rhombohedral Na3As4 (R-3c); ML-r2SCAN; hole effective mass along the c axis: 1.11 m_e
NVWO6 (C2/c); ML-r²SCAN+U; predicted Eg (direct): 1.14 eV
amorphous Si47Cu40Pt13 oxide; ML-r²SCAN+rVV10 (remark: a learned potential made the glass); mean bond distance: 1.840 Å
cubic NiPt3Ge7 (I4132); ML-r2SCAN; formation energy per atom including spin-orbit coupling: -0.24 eV per atom
triclinic Ag4Te3Se2S6Cl (P-1); ML-r²SCAN + spin-orbit coupling; r2SCAN+SOC band gap: 0.45 eV
rhombohedral YMn2Co2Si2Rh9 (R-3m); ML-r2SCAN; volume-normalized absorption cross section of a small nanosphere in water (700–1350 nm): 3.88 μm²/μm³
monoclinic BaTiGe2O7 (C2); ML-r2SCAN; vibrational free energy at 1000 K: -214 meV/atom
hexagonal Ba2SrPaO6 (P63mc); ML-r2SCAN; DOS(EF): 0.536 per eV per atom